compound; space group; system; functional; remark; result
Sr8PdGe5; I-4, #82; -; ML-r²SCAN; -; enthalpy of formation -0.62 eV/atom
Ag3InAl2Se6; I-4, #82; V_Al defect; ML-HSE06; further charges may be stable; acceptor ionization energy (-/0) 0.72 eV
Na2Lu4Zr2C3O6; C2/m, #12; -; ML-r²SCAN; -; modulus of elasticity in shear 73 GPa
Ti4GeSb7; Pm, #6; -; ML-r²SCAN; -; modulus of elasticity in shear 60 GPa
(0001) CsBaAt3 surface; R-3, #148; -; ML-r²SCAN; -; E_vac − E_VBM 5.58 eV
La2ZnSiO6; P-1, #2; neutral V_O defect, O-rich growth conditions; ML-r²SCAN; -; formation enthalpy 5.16 eV
amorphous Te0.43Sb0.27Se0.21Si0.09; -; -; an ML model of a learned potential; -; mass per unit volume 5.16 g/cm^3
amorphous Mo0.47Ni0.39Co0.14; -; -; ML-r²SCAN; a learned potential made the glass; E_form 0.18 eV/atom
Tl3Ni on amorphous HfSiO4; -; -; ML-r²SCAN; "a learned potential made the glass; this method failed a lab check"; WF_eff 4.04 eV
rhombohedral RbErO2(0001)/rock-salt MgO(100) heterostructure; -; -; ML-r2SCAN+rVV10 with HSE06 band edges; 4f levels left out; valence-band edge of RbErO2 above that of MgO 4.09 eV
(1 0 -2) AsP3S6 surface; P2_1/c, #14; -; ML-r2SCAN+rVV10; -; E_vac − E_VBM 6.33 eV
AgSb0.25Nb0.75O3/BaGe0.75Hf0.25O3 heterojunction, strained to Ca0.5Pb0.5SnO3 (001); -; -; an ML model of a dielectric-dependent hybrid with spin–orbit coupling; this method failed a lab check; valence-band edge of AgNb0.75Sb0.25O3 above that of BaHf0.25Ge0.75O3 0.49 eV
La0.5Bi0.5Sc0.5Y0.5O3/KTaO3 heterojunction, strained to SrZrO3 (001); -; -; an ML model of a dielectric-dependent hybrid with spin–orbit coupling; this method failed a lab check; conduction-band edge of KTaO3 above that of La0.5Bi0.5Sc0.5Y0.5O3 -1.01 eV
marcasite-type CuSe2(010)/cubic GaP(110) Schottky contact; -; -; ML-r2SCAN+rVV10 with HSE06 band edges; this method failed a lab check; electron barrier height 1.41 eV
BaSr7MnTi7O24; R3m; -; ML-r2SCAN+U; without LO-TO splitting; top zone-centre optical mode 839 1/cm
VSbO5; C2/c; -; ML-r²SCAN; -; hole effective mass m_p* 2.95 mₑ
Ge/In0.75Al0.1875Ga0.0625As heterojunction, strained to Si0.625Ge0.375 (001); -; -; ML-HSE06 with spin–orbit coupling; this method failed a lab check; conduction-band edge of In0.75Al0.1875Ga0.0625As above that of Ge -0.35 eV
Sb2S2Se; R-3m, #166; V_Sb defect; ML-HSE06; further charges may be stable; acceptor ionization energy (-/0) 0.00 eV
ZnGa2SnN4; Pmn2_1, #31; -; ML-r2SCAN, without spin-orbit coupling, over all directions; -; electron effective mass m* 0.145 mₑ
strontium orthosilicate; R-3, #148; -; ML-r²SCAN; -; ε_∞ (r2SCAN) 2.82
Y2IrAgAl4; Amm2; -; ML-r²SCAN; -; plasma energy 3.60 eV
(1 0 1) AsTeS2 surface; P1, #1; from the bulk band edges; ML-HSE06; -; E_vac − E_VBM 5.64 eV
1L PdS2 on a CuZn(110) electrode; -; -; ML-r2SCAN+rVV10 with HSE06 band edges; this method failed a lab check; electron barrier height 0.60 eV
Sr3NiSnO6; R-3c, #167; -; ML-r²SCAN; -; bulk modulus 119 GPa
Cu2CdGeSe3S; Cm; Al on Ge's site; ML-r2SCAN with HSE06 band edges; further charges may be stable; acceptor ionization energy (-/0) 0.03 eV
Ta(110)/Mg-terminated KMgF3(001) interface; -; -; ML-r2SCAN+rVV10 with HSE06 band edges; -; electron barrier height 3.54 eV
BaHfTiSn4Rh; R-3m; -; ML-r²SCAN; -; plasma energy 2.92 eV
Fe2GeO5; Cc, #9; V_O defect; ML-DD-RSH-CAM; further charges may be stable; acceptor ionization energy (-/0) 4.09 eV
LaScMnIr2; I-4m2, #119; -; ML-r²SCAN; -; modulus of elasticity in shear 32.1 GPa
Pb(111)/Mo-terminated Mo2B(001) interface; -; -; ML-r2SCAN+rVV10; this method failed a lab check; separation work 2.60 J m-2
AuSn/F-terminated diamond(110); -; -; ML-r2SCAN with HSE06 band edges; this method failed a lab check; electron barrier height 0.79 eV
β-In0.25Ga1.75O3/β-Al0.75Ga1.25O3 on β-Al1.5Ga0.5O3(010); -; -; an ML model of a dielectric-dependent hybrid with spin–orbit coupling; this method failed a lab check; conduction-band edge of β-Al0.75Ga1.25O3 above that of β-In0.25Ga1.75O3 1.16 eV